Q: What does an ML model of a learned potential give for amorphous Ge16S40Se44?
A: The dens. is 3.17 g/cm3.

Task: estimate the ML model of a learned potential result for amorphous Mg48Si41Y11 oxynitride with 28% N.
Answer: dens. 3.17 g/cm3

Task: estimate the ML model of a learned potential result for amorphous Ge31Sb31Si12S26.
Answer: dens. 4.26 g/cm3

Q: What does an ML model of a learned potential give for a-Si-La-O-N (cation ratio Si:La = 74:26, N/(N+O) = 0.18)?
A: The dens. is 3.61 g/cm3.

Q: What does an ML model of a learned potential give for a-Sb–Se (31 at.% Sb and 69 at.% Se)?
A: The dens. is 5.13 g/cm3.

Q: What does an ML model of a learned potential give for amorphous Si18Ga17Te65?
A: The dens. is 4.65 g/cm3.

Task: estimate the ML model of a learned potential result for a-Ga–Ge–Si–S (9 at.% Ga, 39 at.% Ge, 9 at.% Si and 43 at.% S).
Answer: dens. 3.43 g/cm3

Q: What does an ML model of a learned potential give for a-SiScYTiOx (Si:Sc:Y:Ti = 62:19:14:5)?
A: The dens. is 2.92 g/cm3.